Na2MoF6 in P-3m1 was studied in ML-r2SCAN+U, where its electron band mass equals 15.1 m_0.
Al<sub>4</sub>Au<sub>3</sub>Mg<sub>4</sub>LiO<sub>12</sub> in C2/m, no. 12 was studied in ML-r2SCAN+rVV10 (remark: without LO-TO splitting), where its highest Γ-point phonon frequency equals 782 1/cm.
Within ML-r2SCAN+rVV10, glassy Si<sub>0.67</sub>Ca<sub>0.33</sub>O<sub>x</sub>N<sub>y</sub> (N/(N+O) = 0.34) (remark: a learned potential made the glass) is found to have a formation energy per atom (E<sub>form</sub>) of -2.46 eV/atom.
Within ML-DFT (r2SCAN), CsCaN<sub>3</sub>O<sub>6</sub> in R3, no. 146 is found to have a bulk modulus of 26.5 GPa.
Within ML-r2SCAN+rVV10 with HSE06 band edges, Mo(110) on CaF2(111) (fluorite structure) is found to have a Schottky barrier to the conduction band of 3.23 eV.
Ta<sub>4</sub>Zr<sub>9</sub>La<sub>4</sub>N<sub>17</sub> in I4, no. 79 was studied in ML-DFT (PBEsol), where its modulus of elasticity in shear equals 133 GPa.
Within ML-hybrid DFT (HSE06), K2RbFeF6 in Fm-3m is found to have an estimated VBM–CBM gap of 5.31 eV.
Within ML-r2SCAN+rVV10 with HSE06 band edges, the fcc silver(110)/hexagonal gallium(II) sulfide (0001) interface (remark: this method failed a lab check) is found to have a Schottky barrier to the conduction band of 0.24 eV.
The (010) surface of VIr in Cmcm was studied in ML-r2SCAN+rVV10, where its electron work function equals 4.79 eV.
Within ML-DFT (r2SCAN), the neutral magnesium vacancy in TaMg<sub>2</sub>O in P4/nmm, no. 129 (Mg-rich) is found to have a formation enthalpy of 1.18 eV.
Within ML-DFT (r2SCAN), glassy La<sub>0.88</sub>Zr<sub>0.12</sub>O<sub>1.56</sub> (remark: a learned potential made the glass) is found to have a static dielectric constant of 26.7.
amorphous As53Ga13Te34 was studied in ML-r2SCAN+rVV10 (remark: a learned potential made the glass), where its Young's modulus E equals 25.9 GPa.
amorphous Sb47Mg45Y8 oxynitride with 22% N was studied in an ML model of a learned potential, where its density equals 4.49 g/cm3.
LuAM in P2<sub>1</sub>/c, no. 14 was studied in ML-DFT (r2SCAN) (remark: without LO-TO splitting), where its highest Γ-point phonon frequency equals 913 1/cm.
Within ML-DFT (PBEsol), the (010) surface of Ti6PdC4 in Cmcm is found to have an electron work function of 4.26 eV.
The (10-11) surface plane of Li<sub>4</sub>O<sub>3</sub> in P-6m2, no. 187 was studied in ML-DFT (r2SCAN), where its VBM depth below vacuum equals 3.25 eV.
the junction between Ga<sub>0.125</sub>In<sub>0.875</sub>As and Cd<sub>0.8125</sub>Hg<sub>0.1875</sub>Se on a (110) GaSb substrate was studied in ML-HSE06 + SOC (remark: this method failed a lab check), where its CBO (second layer − the first layer) equals 0.19 eV.
Within ML-r2SCAN with HSE06's shift, glassy Si<sub>0.53</sub>B<sub>0.24</sub>Al<sub>0.16</sub>W<sub>0.07</sub>O<sub>x</sub>N<sub>y</sub> (N/(N+O) = 0.41) (remark: a learned potential made the glass; this method failed a lab check) is found to have an estimated optical band gap (Tauc) of 4.42 eV.
Within ML-hybrid DFT (HSE06), Ga<sub>4</sub>Al<sub>2</sub>Mn<sub>3</sub>Se<sub>14</sub> in C2/c, no. 15 is found to have an estimated VBM–CBM gap of 0.00 eV.
Within ML-HSE06 + SOC, the junction between aluminum arsenide and Al<sub>0.3125</sub>Ga<sub>0.6875</sub>As<sub>0.875</sub>P<sub>0.125</sub> on a (110) GaAs substrate (remark: this method failed a lab check) is found to have a CBO (second layer − the first layer) of 0.20 eV.
Within ML-r2SCAN+rVV10 with HSE06 band edges, cubic germanium(110) with a cuprite cuprous oxide (110) overlayer, lattice match 2 is found to have a VBO (film − the substrate) of -1.08 eV.
ZnCu<sub>4</sub>SbPd<sub>3</sub> in P4/nmm, no. 129 was studied in ML-DFT (r2SCAN), where its bulk modulus equals 149 GPa.
Within ML-r2SCAN+rVV10, a film of trigonal tantalum hemicarbide (0001) on palmierite-type barium orthovanadate (01-12), lattice match 3 (remark: this method failed a lab check) is found to have a separation work of 1.50 J/m^2.
Within ML-r2SCAN and r2SCAN+rVV10, InSiSe<sub>3</sub> in R-3, no. 148 is found to have an electronic dielectric constant of 7.63.